Surrogate-model predictions

compound & functional & remark & W_sep [J m-2] \\
\hline
tetragonal GeO2(100) with an orthorhombic BiInO3(010) overlayer & estimated r2SCAN+rVV10 & - & 0.94 \\
rhombohedral Bi(01-12) with a hcp Os(0001) overlayer & estimated r2SCAN+rVV10 & - & 2.68 \\
R-3 Ba2BiSbO6(01-12) on P63/mmc MgMoN2(10-12) & estimated r2SCAN+rVV10 & - & 0.89 \\
PbFCl-type BaHBr(001) with a hexagonal Tc(0001) overlayer & estimated r2SCAN+rVV10 & this method failed a lab check: work of separation & 0.59 \\
orthorhombic InGaN2(010) [wurtzite (10-10)] with an orthorhombic InPO4(010) overlayer & estimated r2SCAN+rVV10 & - & 2.65 \\
cubic TaC(100) with a bcc Li(110) overlayer & estimated r2SCAN+rVV10 & - & 1.76 \\
Pm-3m YPt3(110) on Fm-3m LiI(100) & estimated r2SCAN+rVV10 & this method failed a lab check: work of separation & 1.14 \\
Pm-3m TmAu(110) on P63/mcm Nb5N6(0001) & estimated r2SCAN+rVV10 & - & 2.3 \\